Estimated by a model fitted to DFT

When hexagonal CrSb (0001) grown on tetragonal TiSb2 (112) is calculated with ML-estimated r2SCAN+rVV10, the work of interfacial separation is 1.99 J/m2.
We ran ML-estimated r2SCAN+rVV10 on P63/mmc Cr2AlC(0001) on P-6m2 LiPd(10-10) and found that its work of interfacial separation is 4.09 J/m2.